Surrogate-model predictions for possibly hypothetical materials:

Ba2Ga2HfO7 in P21, (100) surface; ML-DFT-r2SCAN; mean in-plane tensile surface stress -0.11 N/m
tetragonal Sc₄ZrSe₃ in I4/mmm, (100) slab; ML-r2SCAN+rVV10; mean in-plane tensile surface stress 1.45 N/m
CaAuP in P63/mmc, (0001) surface; ML-DFT-r2SCAN; mean in-plane tensile surface stress -0.33 N/m
monoclinic C₇H₈CdN₄O₅S in P2₁, (001) slab; ML-r2SCAN+rVV10; mean in-plane tensile surface stress 0.07 N/m
orthorhombic NbGe₃ in Pmmn, (100) slab; ML-DFT-r2SCAN; mean in-plane tensile surface stress 1.95 N/m
tetragonal Cu₃MnTe₄ in I4̄2m, (001) slab; ML-DFT-r2SCAN; mean in-plane tensile surface stress 0.10 N/m
hexagonal CsMo₃O₉ in P6/mmm, (202̄1) slab; ML-r2SCAN+rVV10; mean in-plane tensile surface stress -0.06 N/m
orthorhombic Ga₂Te₂S in Imm2, (001) slab; ML-r2SCAN+rVV10; mean in-plane tensile surface stress -0.02 N/m
triclinic TlGeTaS₅ in P1̄, (102) slab; ML-DFT-r2SCAN; mean in-plane tensile surface stress 0.04 N/m
monoclinic SnGeS₂ in Pm, (101̄) slab; ML-r2SCAN+rVV10; mean in-plane tensile surface stress 0.15 N/m
cubic Ca₈Zn₃NiW₄O₂₄ in P4̄3m, (210) slab; ML-DFT-r2SCAN; mean in-plane tensile surface stress -0.12 N/m
In4PbSb2 in I-42d, (110) surface; ML-r2SCAN+rVV10; mean in-plane tensile surface stress 0.49 N/m